Neural-network predictions for real and hypothetical materials (not calculations).

junction between SiGe (Ge content 65.625%) and ZnCdS (Zn content 43.75%), (001) orientation, at the in-plane lattice constant of AlP
functional: ML-HSE06 + spin-orbit coupling
remark: this method failed a lab check
conduction band lineup (Zn0.4375Cd0.5625S measured from Si0.34375Ge0.65625): -0.30 eV

junction between Al0.25Ga0.75As0.125Sb0.875 and InAsP (P content 37.5%), (001) orientation, at the in-plane lattice constant of InP
functional: ML-HSE06 + spin-orbit coupling
remark: this method failed a lab check
conduction band lineup (InAs0.625P0.375 measured from Al0.25Ga0.75As0.125Sb0.875): -0.92 eV

junction between InGaAs (In content 68.75%) and GaAsSb (Sb content 93.75%), (001) orientation, at the in-plane lattice constant of InP
functional: ML-HSE06 + spin-orbit coupling
remark: this method failed a lab check
conduction band lineup (GaAs0.0625Sb0.9375 measured from In0.6875Ga0.3125As): 0.93 eV

Zn0.75Mg0.25S/Hg0.125Zn0.875S on GaAs(001)
functional: ML-HSE06 + spin-orbit coupling
remark: this method failed a lab check
conduction band lineup (Hg0.125Zn0.875S measured from Zn0.75Mg0.25S): -0.45 eV

GaAs0.9375Sb0.0625/GaSb on Ge(110)
functional: ML-HSE06 + spin-orbit coupling
remark: this method failed a lab check
conduction band lineup (GaSb measured from GaAs0.9375Sb0.0625): 0.04 eV

junction between HgCdS (Hg content 37.5%) and Al0.5Ga0.5As0.5625Sb0.4375, (110) orientation, at the in-plane lattice constant of InP
functional: ML-HSE06 + spin-orbit coupling
remark: this method failed a lab check
conduction band lineup (Al0.5Ga0.5As0.5625Sb0.4375 measured from Hg0.375Cd0.625S): 1.23 eV

junction between aluminum antimonide and In0.3125Ga0.6875As0.0625Sb0.9375, (001) orientation, at the in-plane lattice constant of AlSb
functional: ML-HSE06 + spin-orbit coupling
remark: this method failed a lab check
conduction band lineup (In0.3125Ga0.6875As0.0625Sb0.9375 measured from AlSb): -0.75 eV

junction between InGaAs (In content 93.75%) and In0.5Al0.3125Ga0.1875As, (001) orientation, at the in-plane lattice constant of InAs0.25P0.75
functional: ML-HSE06 + spin-orbit coupling
remark: this method failed a lab check
conduction band lineup (In0.5Al0.3125Ga0.1875As measured from In0.9375Ga0.0625As): 0.46 eV

junction between AlPSb (Sb content 93.75%) and In0.0625Al0.9375As0.5625Sb0.4375, (001) orientation, at the in-plane lattice constant of AlSb
functional: ML-HSE06 + spin-orbit coupling
remark: this method failed a lab check
conduction band lineup (In0.0625Al0.9375As0.5625Sb0.4375 measured from AlP0.0625Sb0.9375): -0.34 eV

junction between Si0.625Ge0.25Sn0.125 and gallium arsenide, (001) orientation, at the in-plane lattice constant of Al0.1875Ga0.8125As
functional: ML-HSE06 + spin-orbit coupling
remark: this method failed a lab check
conduction band lineup (GaAs measured from Si0.625Ge0.25Sn0.125): 0.18 eV

junction between In0.125Al0.4375Ga0.4375P and In0.25Al0.375Ga0.375Sb, (001) orientation, at the in-plane lattice constant of GaSb
functional: ML-HSE06 + spin-orbit coupling
remark: this method failed a lab check
conduction band lineup (In0.25Al0.375Ga0.375Sb measured from In0.125Al0.4375Ga0.4375P): 0.74 eV

junction between silicon and SiGe (Ge content 9.375%), (001) orientation, at the in-plane lattice constant of Si0.75Ge0.25
functional: ML-HSE06 + spin-orbit coupling
remark: this method failed a lab check
conduction band lineup (Si0.90625Ge0.09375 measured from Si): 0.07 eV